{"formula": "tetragonal S1 Sr3 Te2", "sg": "I4/mmm", "case": "temperature: 300 K", "xc": "ML-r²SCAN+rVV10", "frequency below which heat is carried (50%) [cm-1]": 49}
{"formula": "monoclinic S4 Sb2 V1", "sg": "C2/m", "xc": "ML-r2SCAN", "isochoric specific heat at 298 K [J/(g K)]": 0.38}
{"formula": "IrPdSn2", "sg": "P-3m1", "xc": "ML-r2SCAN", "volume [Å³/atom]": 20}
{"formula": "Mn40Nb7V6B14", "sg": "Fm-3m", "xc": "ML-r2SCAN", "vibrational free energy (200 K) [meV/atom]": 40}
{"formula": "Ti3Ga12Cu4Rh2", "sg": "I4/mmm", "xc": "ML-r2SCAN", "absorption of a small sphere in water (400 to 700 nm) [μm²/μm³]": 12}
{"formula": "rhombohedral Au4 Ca1 In2 Sr1", "sg": "R-3m", "xc": "ML-r2SCAN", "mean sound speed [km/s]": 1.6}
{"formula": "rhombohedral Ca1 F6 Pt1", "sg": "R-3", "case": "temperature: 300 K", "xc": "ML-r²SCAN+U", "median speed (heat carriers) [km/s]": 2.1}
{"formula": "Sc8In4ZnN3", "sg": "P-3m1", "xc": "ML-r2SCAN", "universal anisotropy index": 0.12}